Estimated by a model fitted to DFT

At the surrogate r2SCAN level, the +3 state of Nb atom at an interstitial site in rock-salt MgO shows a migration barrier of 1.79 eV.